- spinel Dy2MgS4: ML-HSE06 hybrid DFT (remark: 4f levels left out) predicted minimum direct band gap 2.76 eV
- Ag2MgWO2(PO4)2 [Pmm2]: ML-r2SCAN meta-GGA predicted minimum direct band gap 2.22 eV